Output of a DFT surrogate for real and hypothetical materials

Ge6Pd7Sc4 [Im-3m] by ML-DFT-r2SCAN -> reflectance (dip in reflectance) 41 %
Al3Ho4Mg2 [Cmce] by ML-DFT-r2SCAN -> reflectance (dip in reflectance) 51 %
BaCuGeLa [R3m] by ML-r2SCAN+rVV10 -> reflectance (dip in reflectance) 38 %
Ag3Ni4O12Sr [Im-3] by ML-r2SCAN+U -> reflectance (dip in reflectance) 25 %
LaMgHg [P-62m] by ML-DFT-r2SCAN -> reflectance (dip in reflectance) 56 %
BaLa2Ir [R-3m] by ML-DFT-r2SCAN -> reflectance (dip in reflectance) 31 %
As5O6Se9Te5 [P-43m] by ML-r2SCAN+rVV10 -> reflectance (dip in reflectance) 32 %
Al5Pd3Sc [Cmcm] by ML-DFT-r2SCAN -> reflectance (dip in reflectance) 46 %
Al3Co4Zn [Im-3m] by ML-DFT-r2SCAN -> reflectance (dip in reflectance) 39 %
AgPd3Sn2Sr2 [P3m1] by ML-DFT-r2SCAN -> reflectance (dip in reflectance) 32 %
IrNi7Rh8Sm8 [P6_3mc] by ML-DFT-r2SCAN -> reflectance (dip in reflectance) 54 %
Ho4Ir7Sn6 [Im-3m] by ML-DFT-r2SCAN -> reflectance (dip in reflectance) 46 %
Gd3Nb4Pt12Si4Ti [P4/mmm] by ML-r2SCAN+rVV10 -> reflectance (dip in reflectance) 47 %
Ba2NaSc2In7Ga [P-3m1] by ML-DFT-r2SCAN -> reflectance (dip in reflectance) 55 %
SrRhZnB2 [I-4m2] by ML-DFT-r2SCAN -> reflectance (dip in reflectance) 33 %
Au2Ga3Rh20Te15 [Fm-3m] by ML-DFT-r2SCAN -> reflectance (dip in reflectance) 47 %
Ba5Ca9Zn2Ga3Ir2 [Imm2] by ML-DFT-r2SCAN -> reflectance (dip in reflectance) 42 %
Ag3Al8Ba6In3Nb [R3m] by ML-DFT-r2SCAN -> reflectance (dip in reflectance) 50 %
CuP2Sr2 [C2/m] by ML-r2SCAN+rVV10 -> reflectance (dip in reflectance) 34 %
Al2Bi2Y5 [Cmce] by ML-DFT-r2SCAN -> reflectance (dip in reflectance) 34 %
CeIr3Sn2 [P6mm] by ML-DFT-r2SCAN -> reflectance (dip in reflectance) 41 %
Mo3Pt2Sc3 [P-62m] by ML-DFT-r2SCAN -> reflectance (dip in reflectance) 51 %
Au6CaGe2 [P6/mmm] by ML-DFT-r2SCAN -> reflectance (dip in reflectance) 53 %
AlFe2Mg3 [Fd-3m] by ML-DFT-r2SCAN -> reflectance (dip in reflectance) 55 %